Machine-learning estimates (not calculations).

1. Rh3NiSc2 in R-3m, rhombohedral: ML-r²SCAN absorption cross section per particle volume (C_abs/V) for a small sphere immersed in water, 400 to 700 nm 12.1 μm²/μm³
2. Ba2CdGe2O7 in P-421m: ML-r2SCAN shifted to the HSE06 gap estimated excess of the optical onset over the energy gap 0.262 eV
3. Mg2CoNb6 in P-62m, hexagonal: ML-r²SCAN largest principal value of ωp 4.85 eV
4. Co4Fe2AsSi in R-3m, rhombohedral, (10-11) surface plane: ML-r²SCAN mean tensile surface stress (τ11 + τ22)/2 2.31 N/m
5. Ta(111) [Im-3m] on top of Nb3Si2(100) [P4/mbm]: ML-r2SCAN+rVV10 junction contact potential 0.45 eV
6. Pnma CaSnO3(001) on Fm-3m RbH(100), fit 2: ML-r2SCAN+rVV10 shortest film–substrate distance 2.11 Å
7. AuCo2Ti3 in P4/mmm, tetragonal: ML-r²SCAN degree of spin polarization of the current 29 %
8. Zr12Ga3Ge2Pd3C6 in C2/m: ML-r²SCAN lateral contraction ratio ν 0.271
9. AuGdS2 in P-42_1m, tetragonal: ML-r2SCAN+rVV10 site magnetic moment (max.) 7.1 Bohr magnetons
10. ZnCN2 in I-42d, tetragonal, (100) surface plane, from the bulk band edges: ML-HSE06 EA 1.96 eV
11. BTa2O6 in C2, monoclinic, (30-1) surface plane: ML-r²SCAN estimated surface gap 0.56 eV
12. NbSr3F10 in Cmcm, orthorhombic: ML-r2SCAN and HSE06 absolute infrared intensity of the most intense band 753 km/mol
13. Sn3Pt4Y2Sb in P-4m2, tetragonal: ML-r²SCAN bandwidth of hyperbolic dispersion 0.000 eV
14. Ba3AlP3 in Cmce, P on Al's site: ML-DD-RSH-CAM (remark: further charges may be stable) (0/-) charge transition level below the CBM 0.19 eV
15. ZnSrBaGe3 in Fmmm, orthorhombic: ML-r²SCAN reflectance at 550 nm 40.3 %
16. Ni5GeSe in P4/mmm: ML-r²SCAN C66 62.0 GPa
17. SnFe2Zn2 in I4/mmm, tetragonal: ML-r²SCAN C11 156 GPa
18. Cu3NiTe6 in Cmmm: ML-r2SCAN+U saturation magnetisation μ_0M_s 0.017 T
19. SrCu2Ga5 in Immm: ML-r²SCAN interband contribution to ε2 at 1 eV 41.9
20. Y2NiRhAs2 in Pmc21: ML-r²SCAN interband contribution to ε2 at 5 eV 8.6
21. SnSr2S4 in Cmmm, orthorhombic: ML-r2SCAN+rVV10 energy separation to the next conduction band 2.46 eV
22. Ga5Ir2Y in Immm, orthorhombic: ML-r²SCAN free-carrier plasma energy without interband screening 4.82 eV
23. Ca5OSe4 in I4: ML-r2SCAN+rVV10 frequency of the highest longitudinal optical (LO) mode at the Γ point 403 1/cm
24. C13H12N2O in P-1, triclinic: ML-r2SCAN and r2SCAN+rVV10 real part of the refractive index 1.76